Formula  Space group  Theory  Result
Ge₁₈Si₅  I-43m  ML-r2SCAN meta-GGA  electronic permittivity by r2SCAN 15.9
As₆CaO₂₄Ti₄  R-3  ML-r2SCAN meta-GGA  electronic permittivity 3.72
BaCeO₃  P2₁/m  ML-HSE06 hybrid DFT  electronic permittivity 4.00
Be4AsNTe  Cmcm  ML-r²SCAN and r²SCAN+rVV10  electronic permittivity 8.4
Al₂Ba₃O₁₄PuZr₃  Pmc2₁  ML-HSE06 hybrid DFT  electronic permittivity 3.75
La₂O₇Po₂  Fd-3m  ML-r²SCAN and HSE06  electronic permittivity 5.38
BeHgTe₃Zn  C222₁  ML-r²SCAN and r²SCAN+rVV10  electronic permittivity 8.8
Ag3PS4  Pmn21  ML-r2SCAN meta-GGA  electronic permittivity 6.38
K3AgCo2O8  C2/c  ML-r²SCAN and HSE06  electronic permittivity 4.02
Bi₂FeO₆Ti  P1  ML-HSE06 hybrid DFT  electronic permittivity 5.70
Ca₄N₈Sr₂Ti₂Zr  C2  ML-HSE06 hybrid DFT  electronic permittivity 5.61
CsO₃SbSr  P2₁3  ML-HSE06 hybrid DFT  electronic permittivity 3.06
Ca₃O₅Ru  Pbcm  ML-r2SCAN meta-GGA  electronic permittivity by r2SCAN 5.44
Cs2YOCl5  Pmn21  ML-r²SCAN+rVV10 and HSE06  electronic permittivity 2.62
Bi₂OSe₂  Immm  ML-r2SCAN meta-GGA  electronic permittivity by r2SCAN 15.3
Lu2Cu(SeO4)2(TeO3)2  P-1  ML-HSE06 hybrid DFT  electronic permittivity 3.37